# ML estimates for materials that may not exist

ML-DFT (r2SCAN) run on Ni2Sc3Zr (Pmc21) finished: bulk resistivity at room temperature = 131 micro-ohm cm
ML-DFT (r2SCAN) run on MgPt2Y6 (Immm) finished: bulk resistivity at room temperature = 225 micro-ohm cm
ML-DFT (r2SCAN) run on Ir2Ni5Rh3Zn4 (C2/m) finished: bulk resistivity at room temperature = 28.2 micro-ohm cm
ML-DFT (r2SCAN) run on Ba2LaZr6MnSn2 (P6/mmm) finished: bulk resistivity at room temperature = 110 micro-ohm cm
ML-PBEsol + spin-orbit coupling run on RbMo3Se3 (Pna21) finished: bulk resistivity at room temperature = 123 micro-ohm cm
ML-DFT (r2SCAN) run on GeV (Cmcm) finished: bulk resistivity at room temperature = 80 micro-ohm cm
ML-DFT-PBEsol run on W2TiSi3 (P4mm) finished: bulk resistivity at room temperature = 19.4 micro-ohm cm
ML-DFT (r2SCAN) run on Be3Ni2Si (R3m) finished: bulk resistivity at room temperature = 16.9 micro-ohm cm
ML-DFT (r2SCAN) run on B4HoTa (P6/mmm) finished: bulk resistivity at room temperature = 7.8 micro-ohm cm
ML-DFT (r2SCAN) run on CoPt2W2 (Immm) finished: bulk resistivity at room temperature = 25.8 micro-ohm cm
ML-DFT (r2SCAN) run on N4Sm3Th (P3) finished: bulk resistivity at room temperature = 36.9 micro-ohm cm
ML-DFT-PBEsol run on TiCu3P2 (Pmc21) finished: bulk resistivity at room temperature = 67 micro-ohm cm